Machine-learning estimates for known or invented materials.

ML-r2SCAN run on Y2SeAlN in #123 finished: interband ε2 (0.5 eV) = 14.0
ML-r2SCAN run on Ni2ScO4 in I41/a finished: vibrational free energy (1000 K) = -188 meV/atom